Surrogate-model predictions

Calculations on tetragonal barium titanate (110) grown on orthorhombic calcium stannate (001) with ML-estimated r2SCAN+rVV10 yield a work of separation W_sep of 2.75 J m⁻².
Calculations on magnesium (0001) deposited on molybdenum mononitride (10−10) with ML-estimated r2SCAN+rVV10 (remark: this method has passed no lab check, and failed one on pairs that react) yield a work of separation W_sep of 1.98 J m⁻².
With ML-estimated r2SCAN+rVV10, we obtain for orthorhombic Ag2BaSnSe4 (001) grown on tetragonal bismuth oxytelluride (101) a work of separation W_sep of 0.39 J m⁻².
With ML-estimated r2SCAN+rVV10, we obtain for P63/mmc Ti(10-11) on P63/mmc MnTe(10-10) (remark: this method failed a lab check: work of separation) a work of separation W_sep of 2.26 J m⁻².
With ML-estimated r2SCAN+rVV10, we obtain for P21/m Nb2Se3(10-1) on Fm-3m NaCl(110) (remark: this method failed a lab check: work of separation) a work of separation W_sep of 0.31 J m⁻².
With ML-estimated r2SCAN+rVV10, we obtain for rhombohedral PtTe (0001) grown on orthorhombic lanthanum yttrium oxide (110) (remark: this method failed a lab check: work of separation) a work of separation W_sep of 0.5 J m⁻².
Calculations on P-6m2 MoP(10-10) on P63/mmc Zn(0001) with ML-estimated r2SCAN+rVV10 yield a work of separation W_sep of 1.42 J m⁻².
With ML-estimated r2SCAN+rVV10, we obtain for hexagonal LaCu2 (10-10) grown on rhombohedral strontium cyanamide (01-12) (remark: this method failed a lab check: work of separation) a work of separation W_sep of 1 J m⁻².
Calculations on tetragonal tetrapalladium sulfide (001) grown on tetragonal Zr3Te (100) with ML-estimated r2SCAN+rVV10 yield a work of separation W_sep of 4.1 J m⁻².
With ML-estimated r2SCAN+rVV10, we obtain for D03 triiron silicide (100) grown on orthorhombic strontium stannate (001) (remark: this method failed a lab check: work of separation) a work of separation W_sep of 2.84 J m⁻².
Calculations on hexagonal BaAgP (10-10) grown on zircon-type zirconium silicate (110) with ML-estimated r2SCAN+rVV10 yield a work of separation W_sep of 0.37 J m⁻².
Calculations on tantalum (110) deposited on rutile-structured titanium dioxide (101) with ML-estimated r2SCAN+rVV10 (remark: this method failed a lab check: a work of adhesion's change between two substrates) yield a work of separation W_sep of 2.84 J m⁻².
With ML-estimated r2SCAN+rVV10, we obtain for I4/mmm TiAl3(101) on Pm-3m LaZn(111) a work of separation W_sep of 2.75 J m⁻².
With ML-estimated r2SCAN+rVV10, we obtain for rhombohedral KDyS2 (10-11) grown on orthorhombic germanium selenide (100) a work of separation W_sep of 0.36 J m⁻².
Calculations on cubic cesium lead bromide (110) grown on γ-Mg2GeO4 (110) with ML-estimated r2SCAN+rVV10 yield a work of separation W_sep of 1.02 J m⁻².
With ML-estimated r2SCAN+rVV10, we obtain for Pm-3m CoAl(111) on P213 PtAl(111) a work of separation W_sep of 5.17 J m⁻².